At the ML-r²SCAN level, Sc2MgSnC in P4/mmm shows an elastic constant (C66) of 85.5 GPa.

At the ML-r²SCAN level, La2MgZn5 in Cmcm, orthorhombic shows an elastic constant (C66) of 28.3 GPa.

At the ML-r²SCAN+rVV10 level, IrTa3S8 in Imm2, orthorhombic shows an elastic constant (C66) of 47.3 GPa.

According to ML-r²SCAN, LaGaAl4Ge2 in P4/mmm, tetragonal has an elastic constant (C66) of 34.6 GPa.

At the ML-r²SCAN level, LaZn3Ga in I4mm, tetragonal shows an elastic constant (C66) of 41.5 GPa.

According to ML-r²SCAN+rVV10, K2As2S6 in Immm has an elastic constant (C66) of 5.5 GPa.

At the ML-r²SCAN+rVV10 level, KAuSe2 in P4/mbm shows an elastic constant (C66) of 8.4 GPa.

According to ML-r²SCAN, LaMgGa2Ni5B3Au in P1, triclinic has an elastic constant (C66) of 64.5 GPa.

At the ML-r²SCAN level, Sr2GeTe3 in Cm, monoclinic shows an elastic constant (C66) of 19.3 GPa.

At the ML-r²SCAN level, YPdAgNb2 in P2/m, monoclinic shows an elastic constant (C66) of 47.9 GPa.

At the ML-r²SCAN level, Co3Ni2Pd in C2/m shows an elastic constant (C66) of 106.1 GPa.

At the ML-r²SCAN level, HfTi4Mn4VC8 in I4/m, tetragonal shows an elastic constant (C66) of 158.5 GPa.

According to ML-r²SCAN, Ti2V2Al in Immm, orthorhombic has an elastic constant (C66) of 76.5 GPa.

At the ML-r²SCAN+U level, MgW3O(VO4)3 in P2_1/m, monoclinic shows an elastic constant (C66) of 83.8 GPa.

According to ML-r²SCAN, Co5Ni3 in Cmmm, orthorhombic has an elastic constant (C66) of 145.5 GPa.

According to ML-r²SCAN+rVV10, ScPd3Ru in C2/m has an elastic constant (C66) of 80.9 GPa.

According to ML-r²SCAN, SrCoSn5 in P4/mmm has an elastic constant (C66) of 32.1 GPa.

At the ML-r²SCAN level, Ba2Y9Ir6PdRh3 in Cm shows an elastic constant (C66) of 31.8 GPa.

At the ML-r²SCAN level, MnF2Au4 in C2/m, monoclinic shows an elastic constant (C66) of 28.0 GPa.

According to ML-r²SCAN, NdAuGa4 in Cmcm, orthorhombic has an elastic constant (C66) of 33.6 GPa.

According to ML-r²SCAN, Mn2Rh5AlB2 in P4/mbm, tetragonal has an elastic constant (C66) of 108.0 GPa.

At the ML-r²SCAN level, Ba5Rh2Al in I4/mcm, tetragonal shows an elastic constant (C66) of 10.3 GPa.

At the ML-r²SCAN level, LaSr3Ca4 in Pmn21 shows an elastic constant (C66) of 9.6 GPa.

According to ML-r²SCAN, Hg3Pb3O4F4 in C2/m, monoclinic has an elastic constant (C66) of 15.8 GPa.

According to ML-r²SCAN, NbNiSi in Pnma has an elastic constant (C66) of 137.0 GPa.

According to ML-r²SCAN, Zr14ZnAl in Amm2, orthorhombic has an elastic constant (C66) of 41.1 GPa.

According to ML-r²SCAN, Ca2Pd3IrGa4 in P-4m2, tetragonal has an elastic constant (C66) of 38.4 GPa.

According to ML-r²SCAN, Y2Zn6Sn3 in C2, monoclinic has an elastic constant (C66) of 40.4 GPa.

At the ML-r²SCAN level, Pt4K in Pnma, orthorhombic shows an elastic constant (C66) of 55.0 GPa.

At the ML-r²SCAN level, Zr5CoSb2 in I4/mcm shows an elastic constant (C66) of 66.4 GPa.

At the ML-r²SCAN level, Li2HfS3 in Pmn2_1, orthorhombic shows an elastic constant (C66) of 31.4 GPa.

At the ML-r²SCAN+rVV10 level, S2H in P1, triclinic shows an elastic constant (C66) of 6.9 GPa.